ML estimates for materials that may not exist:

CaGa12O19 in P63mc
functional: ML-r2SCAN shifted to the HSE06 gap
Abbe coefficient: 41.4

C10H10Cl2O2Ge in P-1
functional: ML-r2SCAN+rVV10 shifted to the HSE06 gap
Abbe coefficient: 26.8

Cu2CoSeO6 in P-1
functional: ML-r2SCAN+U shifted to the HSE06 gap
Abbe coefficient: 6.7

RbLaZnS3 in Cmcm
functional: ML-r2SCAN+rVV10 shifted to the HSE06 gap
Abbe coefficient: 17.1

NH4Zn4(NH3)(AsO4)3 in P-1
functional: ML-r2SCAN shifted to the HSE06 gap
Abbe coefficient: 50.2

Na2ThCl8 in C2/m
functional: ML-r2SCAN+rVV10 shifted to the HSE06 gap
Abbe coefficient: 29.0

C6H8MnN10O2 in C2
functional: ML-r2SCAN+rVV10 shifted to the HSE06 gap
Abbe coefficient: 25.7

C11H11ClO3 in Cmc21
functional: ML-r2SCAN+rVV10 shifted to the HSE06 gap
Abbe coefficient: 26.2

SnSO3(SeO3) in P-1
functional: ML-r2SCAN shifted to the HSE06 gap
Abbe coefficient: 41.3

C6H6NO6P in P21
functional: ML-r2SCAN+rVV10 shifted to the HSE06 gap
Abbe coefficient: 18.0

BaMgO2Cl in Cmcm
functional: ML-r2SCAN shifted to the HSE06 gap
Abbe coefficient: 35.1

Hg2MnPdF6 in C2/m
functional: ML-r2SCAN shifted to the HSE06 gap
Abbe coefficient: 6.7